## chalcopyrite As2BeGe, vanadium replacing Be
ML-hybrid DFT (HSE06) results
remark: further charges may be stable
(+/0) defect level above the top of the valence band: 0.70 eV

## HfZr3O8 [P1], interstitial Zr
ML-DD-RSH-CAM results
remark: further charges may be stable
(+/0) defect level above the top of the valence band: 4.79 eV

## Zn2SiO4 [I-42m], Si vacancy
ML-r2SCAN with HSE06 band edges results
remark: further charges may be stable
(+/0) defect level above the top of the valence band: 2.14 eV

## Co5Sb5Ta4 [I-4, No. 82], W replacing Ta (W_Ta)
ML-hybrid DFT (HSE06) results
remark: further charges may be stable
(+/0) defect level above the top of the valence band: 1.39 eV

## zincblende MgS, Al replacing Mg (Al_Mg)
ML-r2SCAN with HSE06 band edges results
remark: further charges may be stable
(+/0) defect level above the top of the valence band: 4.26 eV

## BaMg2P2 [P-3m1], Ir on Mg's site
ML-r2SCAN+rVV10 with HSE06 band edges results
remark: further charges may be stable
(+/0) defect level above the top of the valence band: 0.75 eV

## Al2As4Ca3 [C2/c, No. 15], As interstitial (As_i)
ML-hybrid DFT (HSE06) results
remark: further charges may be stable
(+/0) defect level above the top of the valence band: 0.30 eV

## BaHfO9Si3 [P-6c2, No. 188], Nb replacing Hf (Nb_Hf)
ML-hybrid DFT (HSE06) results
remark: further charges may be stable
(+/0) defect level above the top of the valence band: 3.96 eV

## Ba5O6Sr [C2/m, No. 12], N replacing O (N_O)
ML-r2SCAN with HSE06 band edges results
remark: further charges may be stable
(+/0) defect level above the top of the valence band: 1.11 eV

## Be15NiO16 [P1], V on Be's site
ML-hybrid DFT (HSE06) results
remark: further charges may be stable
(+/0) defect level above the top of the valence band: 2.93 eV

## In2Te5 [C2/c], Te on In's site
ML-DD-RSH-CAM results
remark: further charges may be stable
(+/0) defect level above the top of the valence band: 0.66 eV

## Al2AsSb [P-4m2, No. 115], O replacing Sb (O_Sb)
ML-hybrid DFT (HSE06) results
remark: further charges may be stable
(+/0) defect level above the top of the valence band: 0.38 eV

## Nd2O2S [P-3m1, No. 164], S interstitial (S_i)
ML-hybrid DFT (HSE06) results
remark: further charges may be stable; 4f levels left out
(+/0) defect level above the top of the valence band: 0.69 eV

## Cu2In2SSe3 [C2, No. 5], Mg replacing Cu (Mg_Cu)
ML-r2SCAN with HSE06 band edges results
remark: further charges may be stable
(+/0) defect level above the top of the valence band: 0.87 eV

## AsCuSe2 [Pnma, No. 62], As-on-Cu antisite (As_Cu)
ML-hybrid DFT (HSE06) results
remark: further charges may be stable
(+/0) defect level above the top of the valence band: 0.69 eV

## WMoS4 [Cmm2], interstitial H
ML-hybrid DFT (HSE06) results
remark: further charges may be stable
(+/0) defect level above the top of the valence band: 0.98 eV